About these data: all values are estimated by a machine-learned model of the named method and are neither calculated nor measured. Some random noise has been added.

For reference, the ML-predicted r²SCAN interface segregation energy for the Zn-on-Si substitution located at the Si(111)/PtSn boundary (remark: an idealized interface) is -1.3 eV.
The ML-predicted r²SCAN prediction for the segregation energy (dopant energy at the best interface site minus that inside the semiconductor) of the Pt<sub>2</sub>Si (ThH2 type)/Si(111) heterointerface hosting C on a host lattice site (remark: an idealized interface) is 1.4 eV.
The table lists the ML-predicted r²SCAN interface segregation energy for the V<sub>3</sub>Sn (relaxed from COD 1540204)/Si(110) interface with the Na_i defect (remark: an idealized interface) as -1.5 eV.
Property: interface segregation energy (referenced to the dopant inside the semiconductor, negative if the best interface site attracts it); system: PtGe<sub>2</sub> on Si(110) with S occupying one Si site at the interface (remark: an idealized interface); ML-predicted r²SCAN value: -2.5 eV.
ML-predicted r²SCAN dopant segregation energy (best interface site relative to the semiconductor interior, negative if the interface is preferred) for substitutional Sn on the Ge site at the buried interface of Ti<sub>2</sub>Cu<sub>3</sub>-covered Ge(100) (remark: an idealized interface): about -0.1 eV.
Checked the ML-predicted r²SCAN interface segregation energy for the F_i defect at an interface site in the SnO<sub>2</sub>/Si(100) stack (remark: an idealized interface; a learned potential made the glass) and got -2.3 eV.
Turning to the B-on-Si substitution at the interface of SiGe(110) with an overlayer of PdSi (remark: an idealized interface), the ML-predicted r²SCAN bulk-to-interface segregation energy amounts to -0.5 eV.
System: the Ni<sub>3</sub>Ge (Cu3Au type)/Si(100) heterointerface hosting an interstitial Nb atom (remark: an idealized interface); functional: ML-predicted r²SCAN; interface segregation energy: about -2.1 eV.
ML-predicted r²SCAN predicts the dopant segregation energy for an interface between TiNi<sub>2</sub>Ga and Si(100) containing one Al atom in place of a host Si atom (remark: an idealized interface) to be -1.53 eV.
ML-predicted r²SCAN | Sn at a site normally held by Ge at the interface between Cu and Ge(110) (remark: an idealized interface) | segregation energy per dopant atom | -0.3 eV
Modelling substitutional In on the Ge site at the interface between Co and Ge(110) (remark: an idealized interface) with ML-predicted r²SCAN, one finds that the segregation energy (negative when the best interface site is more stable than a site inside the semiconductor) is -1.5 eV.
Within the ML-predicted r²SCAN approximation, the bulk-to-interface segregation energy for the PtGe<sub>2</sub>/Si(100) heterointerface hosting the Ru interstitial (remark: an idealized interface) takes the value -1.9 eV.
Note that the ML-predicted r²SCAN interfacial dopant segregation energy for V<sub>3</sub>Pd on Ge(110) with an interstitial Ni atom at the interface (remark: an idealized interface) is -2.0 eV.
ML-predicted r²SCAN | P on the Si sublattice placed at the V<sub>3</sub>Si-on-Si(110) interface (remark: an idealized interface) | segregation energy (best interface site versus semiconductor bulk, negative values favour pile-up) | -0.93 eV
The minimum segregation energy (interface minus semiconductor interior, at the most favourable site) obtained with ML-predicted r²SCAN for Ru at an interstitial site placed at the Pt<sub>3</sub>Si (cementite type)-on-Ge(111) interface (remark: an idealized interface) is -3.1 eV.
The ML-predicted r²SCAN data give the interface segregation energy (referenced to the dopant inside the semiconductor, negative if the best interface site attracts it) for the Te-on-Ge substitution placed at the Ni<sub>3</sub>Si-on-Ge(110) interface (remark: an idealized interface) as -2.3 eV.
